Machine-learning estimates for materials that may not exist.

[ML-r²SCAN shifted to the HSE06 gap] monoclinic Sr2V2Ti2O11 (space group No. 11): direct absorption at 589 nm = 0.0 per μm